# ML estimates for known or invented materials (not first-principles results)

When a (102)-oriented CsAgMoS4 surface [No. 82] (from the bulk band edges) is calculated with ML-HSE06 hybrid DFT, the ionization energy is 6.1 eV.